These calculated values have been blurred a little, so none is exact

- C (space group Fd-3m), Ni migration by the interstitial mechanism, diamond-cubic, charge 0: approximate r2SCAN diffusion barrier (in all three dimensions) 0.22 eV
- Al2O3, -1 state of P on interstitial sites, θ-phase: approximate r2SCAN (remark: The lowest form's or the saddle's largest moves, in the smaller cell and then in HSE06, add up to over 0.8 Å, so HSE06's value is less sure) migration barrier (along [0 1 0]) 0.42 eV